Surrogate-model predictions

Compound, System, Functional, Migration barrier [eV]
4H-SiC, "interstitial manganese (Mn_i) diffusion, 1+ charge state", ML-estimated HSE06, 3.42